Learned estimates of DFT results for possibly hypothetical materials.

| crystal | symmetry | functional | result |
|---|---|---|---|
| SrMn2C2 | #139 | ML-DFT-r2SCAN | Drude plasma energy ħΩ_p 2.69 eV |
| ordered FeGe0.5Sn0.5 | #26 | ML-DFT-r2SCAN | Drude plasma energy ħΩ_p 3.24 eV |
| SrAg3In9 | #12 | ML-DFT-r2SCAN | Drude plasma energy ħΩ_p 5.30 eV |
| TbPr7Al2Si6 | #216 | ML-DFT-r2SCAN | Drude plasma energy ħΩ_p 1.72 eV |
| Sc2Fe3Co | R-3m | ML-DFT-r2SCAN | Drude plasma energy ħΩ_p 3.75 eV |
| Ca12AsPd4RhAu9 | P3m1 | ML-DFT-r2SCAN | intraband plasma energy at the r2SCAN level 2.78 eV |
| Ba12AlPd9Pt3Au3 | #2 | ML-DFT-r2SCAN | Drude plasma energy ħΩ_p 1.88 eV |
| Ba5Sc2Au | #63 | ML-DFT-r2SCAN | Drude plasma energy ħΩ_p 1.37 eV |
| CaIrPGe2 | #119 | ML-DFT-r2SCAN | Drude plasma energy ħΩ_p 3.84 eV |
| Y7Hf3Sn11Ir2 | #82 | ML-DFT-r2SCAN | Drude plasma energy ħΩ_p 1.83 eV |
| V3Zn15Ru20Pt2 | P-6 | ML-DFT-r2SCAN | Drude plasma energy ħΩ_p 3.01 eV |
| Pd12Sn3S | P4/mmm | ML-DFT-r2SCAN | Drude plasma energy ħΩ_p 2.37 eV |